crystal; symmetry; case; theory; remark; result
Sr2Al3Ga3O11; P21; -; ML-r²SCAN + spin-orbit coupling; -; VB spin splitting 0.30 meV
Sr3Fe3TaSn2O14; P321; -; ML-r²SCAN+U and HSE06; -; max. piezo charge constant d (shear mode) 16.9 pC/N
Ca3Fe3SbSi2O14; P321; -; ML-HSE06, on the structure from r²SCAN+U, of the electrons alone, at long wavelengths; -; real part of the refractive index 1.84
AcIn3GaSn5Pt; P4/mmm; -; ML-r2SCAN; -; bulk/shear modulus ratio 4.36
SrAl2VPtS8; Cccm; -; ML-r²SCAN+rVV10; -; highest lattice vibrational frequency 517 cm^-1
Tl3Ga2Ag9Se9; Immm; -; ML-r2SCAN; -; IR intensity summed over all modes 3012 km/mol
MnGa4Al; I4/mcm; -; ML-r2SCAN; -; imaginary relative permittivity (2nk) at 633 nm 35.8
Zn2SiTe4; P-42m; -; ML-r2SCAN; -; vibrational free energy at 1000 K -463 meV/atom
Pt2GaZn6; I4/mmm; -; ML-r2SCAN; -; elastic tensor component C66 49.6 GPa
Tl2CuF6; P2/m; -; ML-r2SCAN; -; highest magnetic moment on any atom 0.81 μ_B
CsLiTe; P4/nmm; -; ML-HSE06; -; real part of the refractive index 2.07
melt-quenched amorphous Sb11C64H25 (2.106 g/cm3); -; -; ML-r²SCAN+rVV10; "a learned potential made the glass; the potential biases the coordination"; average coordination number 3.4
Si4Ni12Pt3Rh; P4/mmm; -; ML-r2SCAN; -; crystal binding energy relative to isolated atoms 5.22 eV per atom
CdVMoO4; C2/c; -; ML-r²SCAN+U shifted to the HSE06 gap; -; absorption threshold for vertical transitions at α = 1 μm⁻¹ 2.09 eV
SrPd4Zn2Cu; R-3m; -; ML-r2SCAN; -; volume-normalized absorption cross section of a small nanosphere in water (700–1350 nm) 5.55 μm²/μm³
Al9Ni13Au14; Cc; -; ML-r2SCAN; -; energy of the lowest non-ferromagnetic order relative to the ferromagnetic state -1 meV per magnetic atom
KPaTl7Cd3Br30; Pc; -; ML-r²SCAN+rVV10 shifted to the HSE06 gap; -; refractive index n (λ → ∞) 2.04
K2TlIrCl6; P-3m1; -; ML-r²SCAN+rVV10; -; ΔH_f (incl. SOC) -1.43 eV per atom
BaCuScOSe2; Cmcm; -; ML-r²SCAN+rVV10; -; electron density-of-states effective mass 0.94 m_e
BaAuO2; C2/m; -; ML-r2SCAN; -; highest lattice vibrational frequency 623 cm^-1
Zr2ZnPt; P4/mmm; -; ML-r2SCAN; -; ε″ (interband, 1.5 eV) 26.0
strontium gallate; P21/c; F_O defect; ML-HSE06; further charges may be stable; donor ionization energy (0/+) 0.71 eV
RbTlI2; R-3m; -; ML-r²SCAN+rVV10; -; ΔH_f (incl. SOC) -1.13 eV per atom
Y2Mg4In5; Immm; -; ML-r2SCAN; -; optical reflectivity R at 650 nm 65.5 %